Estimated by a model fitted to DFT

ML-HSE06 run on θ-Al2O3, complex of an extra Fe atom between lattice sites and interstitial H at nearest-neighbour separation (remark: shallow levels aren't counted) finished: ε(+4/+3) − E_V = 0.25 eV
surrogate HSE06 run on o-HfO2 (Pca21), Be_Hf-Zr_Hf pair (remark: shallow levels aren't counted) finished: E(+1/0) − E_VBM = 0.9 eV
ML-HSE06 run on 4H-SiC (P63mc), Mg_C-S_C pair (remark: shallow levels aren't counted) finished: transition level above valence band (+2/+1) = 0.84 eV
surrogate HSE06 run on Hf0.5Zr0.5O2 in hafnia's polar orthorhombic form, with Hf and Zr in alternate (001) planes, As on Zr's site next to a vacancy of O (remark: shallow levels aren't counted) finished: ε(+1/-1) above the valence band maximum = 3.88 eV